| formula | functional | remark | predicted Eg (Tauc) [eV] |
|---|---|---|---|
| glassy Si0.56Ba0.35Na0.09O1.218N0.198 | ML-r2SCAN with HSE06's shift | a learned potential made the glass; this method failed a lab check | 5.06 |
| glassy Sn24Ge13Se44S19 | ML-r2SCAN with HSE06's shift | a learned potential made the glass; this method failed a lab check | 1.35 |
| amorphous Zr48Hf34Si10Al8 oxide | ML-r2SCAN with HSE06's shift | a learned potential made the glass; this method failed a lab check | 5.31 |
| glassy (TeO2)0.864(Al2O3)0.091(In2O3)0.045 | ML-r2SCAN with HSE06's shift | a learned potential made the glass; this method failed a lab check | 3.68 |